# Properties predicted by machine learning for known or invented materials (not simulated directly)

[ML-HSE06 with spin–orbit coupling] Ge/Si0.8125Ge0.1875 on Si(110) (remark: this method failed a lab check): VBO (first layer − the second layer) = 0.9 eV
[ML-r²SCAN] Cu₂GaGe₆ (C2/m, #12): Drude plasma frequency = 4.0 eV
[ML-r²SCAN] Hf4InC2N (P63mc), (10-10) surface: workfunction = 3.5 eV
[ML-HSE06 with spin–orbit coupling] In0.5625Ga0.4375As0.125P0.875/In0.3125Al0.6875P on GaAs(001) (remark: this method failed a lab check): CBO (second layer − the first layer) = 0.0 eV
[ML-r²SCAN+rVV10] PdSSe homobilayer (remark: this method failed a lab check): ideal work of separation = 0.41 J/m²
[ML-r²SCAN+rVV10] YF₃(111) with an In(101) overlayer (remark: this method failed a lab check): work of separation W_sep = 0.4 J/m²
[ML-r²SCAN+U] CaGe₄O₁₂Rh₂ (C2, #5): estimated bandgap = 2.0 eV
[ML-r²SCAN] FLuP₄TiY (C2/m, #12), (021) surface plane: specific surface energy = 0.9 J/m²
[ML-r²SCAN] KCa(CO₃)F (potassium calcium carbonate fluoride) (P1, #1): bulk modulus K = 54 GPa
[ML-r²SCAN+rVV10] cubic BaZrO₃(110)/cubic spinel ZnAl₂S₄(110) stack (remark: this method failed a lab check): work of separation W_sep = 1.2 J/m²
[ML-r²SCAN+rVV10] tetragonal AlInAs₂(100) [zincblende (110)]/orthorhombic LaYO₃(001) stack (remark: this method failed a lab check): work of separation W_sep = 2.0 J/m²
[ML-r²SCAN] Rh₄Zn₃Zr (R3̄m, #166): Drude plasma frequency = 4.3 eV
[ML-r²SCAN] Ba₁₅CdF₂₄O₄ (Cm, #8): hole effective mass = 17 mₑ
[ML-HSE06 with spin–orbit coupling] GaSb/In0.5625Ga0.4375P on GaAs(001) (remark: this method failed a lab check): CBO (second layer − the first layer) = 0.0 eV
[ML-r²SCAN+rVV10] KCl₂O₄F₇ homobilayer (remark: this method failed a lab check): ideal work of separation = 0.19 J/m²
[ML-r²SCAN] largely disordered Y₃Rh gate electrode on a-ZrO₂, with 7 O/nm² at the interface (remark: a learned potential made the glass): unrelaxed W_sep = 4.2 J/m²